Properties predicted by machine learning (not calculations)

ML-r2SCAN run on BaMn2O3 (barium manganese oxide) (space group Fdd2, No. 43), for T = 300 K finished: tunnelling percent of conductivity = 17.0
ML-r2SCAN run on RhTe3S6 (space group P6_322, No. 182) (remark: probably metallic, and in good metals electrons carry most of the heat) finished: minimum lattice thermal conductivity = 0.435 W/(m K)
ML-r²SCAN shifted to the HSE06 gap run on Cs2LiNpO4 (cesium lithium neptunium oxide) (space group P-1, No. 2) finished: refractive index at 589 nm = 1.88
ML-r2SCAN run on Ca4SiP (space group P4/mmm, No. 123) finished: Poisson ratio = 0.238
ML-r²SCAN shifted to the HSE06 gap run on Ba3PuN4 (barium plutonium nitride) (space group Fmm2, No. 42) finished: estimated onset above band gap = 0.117 eV
ML-r2SCAN run on Ta3CoAu2C (tantalum cobalt gold carbide) (space group Fd-3m, No. 227) finished: largest spin moment within a sphere = 1.59 μB
ML-r2SCAN run on CsYAs2O7 (space group P-1, No. 2) finished: minimum lattice thermal conductivity = 0.705 W/(m K)
ML-r2SCAN run on La-Zn compound La4Zn3 (space group R-3m, No. 166) finished: Poisson ratio = 0.278
ML-r2SCAN run on La-Ce-Ga-Ir compound LaCe2Ga3Ir12 (space group Immm, No. 71) finished: universal anisotropy index = 0.213
ML-r²SCAN+U run on Ba5Ge3O13 (space group P2_1, No. 4) finished: elastic constant (C33) = 98 GPa
ML-r²SCAN+rVV10 and r²SCAN run on SrAs2S4 (space group P1) finished: largest harvesting figure = 2.68 GPa
ML-r2SCAN run on Ca-Rh-Pd-In compound Ca3Rh2PdIn3 (space group P-62m, No. 189) finished: interband ε2 (1 eV) = 36.7